ordered Ag<sub>2</sub>Hg<sub>0.5</sub>Mg<sub>0.5</sub>GeS<sub>4</sub> (#81) by ML-r²SCAN → ion-clamped dielectric constant (r²SCAN) 6.53
amorphous In8Si6Sn86 by ML-r2SCAN with HSE06's shift (remark: a learned potential made the glass; this method failed a lab check) → estimated E<sub>Tauc</sub> 0.41 eV
Mg<sub>6</sub>Ti<sub>4</sub>O<sub>15</sub> (#2) by ML-r2SCAN+U → E<sub>form</sub> -3.00 eV atom⁻¹
iridium (#225), dilute Cu impurity by ML-r²SCAN → dissolution energy from the elemental solute 0.48 eV